Estimated by a model fitted to DFT

According to ML-estimated HSE06, a complex of an extra Mn atom between lattice sites and S on the Ge sublattice at nearest-neighbour separation in diamond-cubic Ge in Fd-3m has a binding energy of the complex formed via S_Ge(0) + Mn_i(0) → S_Ge–Mn_i(0) of 1.31 eV.

At the surrogate HSE06 level, Mn substituting for Al as a nearest neighbour of Ga on the Al sublattice in wurtzite AlN shows an energy lowering upon pairing, Ga_Al(0) + Mn_Al(-1) → Ga_Al–Mn_Al(-1) of -0.04 eV.

At the ML-estimated HSE06 level, the Sr_Hf substitutional defect directly beside P occupying one Hf site in monoclinic HfO2 shows a charge-neutral pair binding energy of 4.25 eV.

At the surrogate HSE06 level, substitutional Ti on the Zn sublattice next to a Mn interstitial in cubic ZnTe shows a charge-conserving binding energy for Ti_Zn(0) + Mn_i(-1) → Ti_Zn–Mn_i(-1) of 0.42 eV.

At the estimated HSE06 level, a Sr atom occupying an In site beside Sn at a Ga site in InGaZnO4 in P2/m (an ordered alloy) shows a E_B (neutral) of 2.83 eV.

At the ML-estimated HSE06 level, B on C's site next to In on C's site in 3C-SiC shows a binding energy of the pair in charge state -1 of 0.58 eV.

At the ML-HSE06 level, a missing zirconium atom paired with a Li_i interstitial in m-ZrO2 shows a defect-pair binding energy for v_Zr(0) + Li_i(+1) → v_Zr–Li_i(+1) of 1.72 eV.

At the ML-estimated HSE06 level, B substituting for Si paired with interstitial Be in diamond cubic Si shows a binding energy of the pair in charge state +1 of 1.04 eV.

According to surrogate HSE06, the complex formed by Ni in an interstitial position and vanadium in an interstitial position in tetragonal rutile SnO2 has a binding energy (positive if they attract) (Fermi level at mid-gap) of -1.2 eV.

At the surrogate HSE06 level, the first-neighbour pair formed by the Ta_Ga substitutional defect and a single P vacancy in zinc-blende GaP in F-43m shows a binding energy (positive if they attract) (Ta_Ga(+1) + v_P(+1) → Ta_Ga–v_P(+2)) of 0.52 eV.

According to ML-predicted HSE06, substitutional barium on the gallium sublattice next to substitutional hafnium on the gallium sublattice in β-Ga2O3 has a binding energy when E_F lies at mid-gap of 0.53 eV.

According to estimated HSE06, In substituting for Zr paired with Ga on the Zr sublattice at nearest-neighbour distance in HfZrO4 in Pc (an ordered alloy) has a binding energy (positive if they attract) (Fermi level at the host's own trapped hole's level) of 0.72 eV.